According to ML-DD-RSH-CAM, a Rb-site vacancy (VRb) in RbAu in P6_3/mmc (remark: further charges may be stable) has a transition level above valence band (0/-1) of 0.60 eV. At the ML-hybrid DFT (HSE06) level, Mg on Al's site in AlPS4 in P-42c (remark: further charges may be stable) shows a transition level above valence band (0/-1) of 0.78 eV. At the ML-DD-RSH-CAM level, Ni on Y's site in SrYF5 in C2/c (remark: further charges may be stable) shows a transition level above valence band (0/-1) of 4.17 eV. According to ML-r2SCAN with HSE06 band edges, Al substituting for C (AlC) in C18H16 in P2_1/c (remark: further charges may be stable) has a transition level above valence band (0/-1) of 2.44 eV. At the ML-hybrid DFT (HSE06) level, C substituting for P (CP) in ordered In0.875Al0.125P in F-43m (remark: further charges may be stable) shows a transition level above valence band (0/-1) of 0.05 eV. According to ML-DFT (r2SCAN), Al substituting for C (AlC) in SiC in P6_3mc (remark: further charges may be stable) has a transition level above valence band (0/-1) of 1.96 eV. According to ML-r2SCAN with HSE06 band edges, a Ge-on-N antisite (GeN) in Y2ThGeON4 in I4/mcm (remark: further charges may be stable) has a transition level above valence band (0/-1) of 1.81 eV. At the ML-DD-RSH-CAM level, a Ge-on-Po antisite (GePo) in PoGeO4 in I4mm (remark: further charges may be stable) shows a transition level above valence band (0/-1) of 3.37 eV.